Estimated by a model fitted to DFT

Compound & Space group & Case & Theory & Result \\
\hline
diamond & - & complex of Bi replacing a C atom and Sb at a C site & estimated HSE06 & binding energy for Bi_C(-1) + Sb_C(+1) → Bi_C–Sb_C(0) 0.48 eV \\
HfZrO4 & Pc & empty Zr lattice site paired with the Y_Hf substitutional defect at nearest-neighbour distance, an ordered alloy & ML-HSE06 & stabilization energy of the pair in Y_Hf(+1) + v_Zr(0) → Y_Hf–v_Zr(+1) 1.2 eV \\